Output of a DFT surrogate:

With ML-r2SCAN meta-GGA, we obtain for Y3N4Zn7 (space group C2/m, no. 12) a reflectivity (550 nm) of 39.1 %. With ML-r2SCAN+rVV10, we obtain for La4BiSb2Ge (space group P2/m, no. 10) a reflectivity (550 nm) of 32.9 %. Calculations on Cr2TcTe16Pt6 (space group P-3m1) with ML-r2SCAN meta-GGA yield a reflectivity (550 nm) of 52.7 %. Calculations on Ra2Dy(BO3)2 (space group C2/m, no. 12) with ML-r2SCAN meta-GGA yield a reflectivity (550 nm) of 6.4 %.